Estimated by a model fitted to DFT

Within ML-predicted r2SCAN+rVV10, a tetragonal MoO2(100)/tetragonal PbTiO3(100) junction (remark: this method failed a lab check: work of separation) is found to have an ideal work of separation (W_sep) of 0.9 J/m2. a hexagonal Ti2GaC(0001)/orthorhombic CaBr2(110) junction was studied in ML-predicted r2SCAN+rVV10 (remark: this method failed a lab check: work of separation), where its ideal work of separation (W_sep) equals 0.9 J/m2.